Estimated by a model fitted to DFT

| Crystal | Functional | Remark | Result |
|---|---|---|---|
| α-Ga(001) deposited on face-centered cubic Ag(110) | ML-predicted r2SCAN+rVV10 | - | ideal work of separation (W_sep) 1.62 J m⁻² |
| orthorhombic La3TaO7(110) deposited on orthorhombic LiC(101) | ML-predicted r2SCAN+rVV10 | - | ideal work of separation (W_sep) 0.75 J m⁻² |
| Pnma PtSi(101) on P-3m1 Li2CeP2(0001) | ML-predicted r2SCAN+rVV10 | this method failed a lab check: work of separation | ideal work of separation (W_sep) 1.22 J m⁻² |
| Mg(0001) deposited on ZrO2(111) (baddeleyite type) | ML-predicted r2SCAN+rVV10 | this method failed a lab check: a work of adhesion's change between two substrates | separation work 0.8 J m⁻² |
| β′-NbRu(111) deposited on tetragonal MnAl(001) | ML-predicted r2SCAN+rVV10 | - | ideal work of separation (W_sep) 4.42 J m⁻² |
| tetragonal CoPt(100) deposited on hexagonal NbAu2(11-20) | ML-predicted r2SCAN+rVV10 | - | ideal work of separation (W_sep) 4.29 J m⁻² |
| AgMg(110) deposited on thortveitite-structured Sc2Si2O7(110) | ML-predicted r2SCAN+rVV10 | this method failed a lab check: a work of adhesion's change between two substrates | separation work 0.94 J m⁻² |
| WC-type ZrTe(11-20) deposited on monoclinic BiVO4(11-1) | ML-predicted r2SCAN+rVV10 | this method failed a lab check: work of separation | ideal work of separation (W_sep) 1.46 J m⁻² |